Output of a DFT surrogate (not calculations)

Ta(110)/LiYF$_{4}$(112) (scheelite type) interface by ML-r2SCAN+rVV10 with HSE06 band edges → n-type Schottky barrier height 3.61 eV
NiTl$_{2}$Sb in R3m, rhombohedral, (0001) surface plane by an ML model of the study of adsorption in HSE06 (starting from r2SCAN's structures) → HSE06 ΔE$_{ads}$(S) 0.13 eV
amorphous Te$_{0.51}$S$_{0.34}$Si$_{0.15}$ by ML-r2SCAN+rVV10 (remark: a learned potential made the glass) → density 4.09 g cm⁻³
ZrTaV$_{4}$Pt$_{6}$ in Imma, orthorhombic by ML-r²SCAN → free-carrier plasma frequency 2.81 eV